MgGeAs2(100) (I-42d)/GeO2(100) (P4_2/mnm) junction, coincidence cell 2 by ML-r2SCAN+rVV10 with HSE06 band edges => valence offset (film less substrate) 3.31 eV
tetragonal IrAl in P4/mmm, no. 123, (110) surface plane by an ML model of the study of adsorption in HSE06+D4 (starting from r2SCAN's structures) => adsorption energy of O by HSE06+D4 -0.10 eV
monoclinic In9O12(PO4) in P2_1, no. 4, neutral O vacancy (VO), O-rich chemical potentials by ML-r²SCAN => formation energy 3.29 eV
PtSn2 in contact with Ga2AsSb(110) by ML-r²SCAN => interface energy 0.59 J/m²
rhombohedral La6Al12Ru in R-3m, no. 166 by ML-r²SCAN => phonon-limited resistivity at 300 K 87 μΩ cm
monoclinic Y2Ag2S3Se in Cm, no. 8 by ML-HSE => electronic permittivity 6.65
tetragonal CsReF8 in P4/nmm, no. 129 by ML-r²SCAN => mean electron effective mass 17.9 m_e
orthorhombic PdCoS in Pca2_1, no. 29 by ML-r²SCAN => predicted band gap 0.00 eV